Estimates for ideal, clean interfaces

compound	theory	remark	work of separation per unit area [J m-2]
Pm-3m SrTl (111)/Im-3m Li (110) interface	ML-estimated r2SCAN+rVV10	-	1.24
P6_3/mmc Ru (0001)/P6_3mc CdS (0001)A interface	ML-estimated r2SCAN+rVV10	this method failed a lab check: work of separation	2.22
P6_3/mmc Ti (10-11)/Pm-3m HfIr3 (100) interface	ML-estimated r2SCAN+rVV10	-	7.15
I4_1/a BaMoO4 (001)/R-3m LaCuO2 (01-12) interface	ML-estimated r2SCAN+rVV10	-	0.67
P6_3/mmc Ti (10-11)/R-3m Sr3P2O8 (01-12) interface	ML-estimated r2SCAN+rVV10	this method failed a lab check: work of separation	1.53
I-42d CdSnP2(101) on F-43m InP(110)	ML-estimated r2SCAN+rVV10	-	0.97
Pm-3m YbIn (110)/Pm-3m TiRu (110) interface	ML-estimated r2SCAN+rVV10	-	2.95
Fm-3m Co2MnGa (110)/Fd-3m Mg2GeO4 (110) interface	ML-estimated r2SCAN+rVV10	this method failed a lab check: work of separation	2.12
P6_3/mmc NiAs (10-10)/P6/mmm VB2 (10-12) interface	ML-estimated r2SCAN+rVV10	-	2.75
I4/mcm W2B (211)/Fm-3m Ir (100) interface	ML-estimated r2SCAN+rVV10	-	6.08
P-6m2 TaN (10-10)/R-3m KHoS2 (10-14) interface	ML-estimated r2SCAN+rVV10	this method failed a lab check: work of separation	0.76
P4/mmm NbIr (101)/Cmcm ZrSi2 (021) interface	ML-estimated r2SCAN+rVV10	-	3.8
F-43m GaSb (110)/Immm RbO (001) interface	ML-estimated r2SCAN+rVV10	-	0.31
P-3m1 PdTe2 (0001)/I-42d SiO2 (001) interface	ML-estimated r2SCAN+rVV10	this method failed a lab check: work of separation	0.65
Ama2 Sr2SnS4 (100)/Fm-3m LiI (110) interface	ML-estimated r2SCAN+rVV10	-	0.71
I-42m Cu2CdGeTe4 (001)/Fm-3m SnTe (100) interface	ML-estimated r2SCAN+rVV10	-	0.5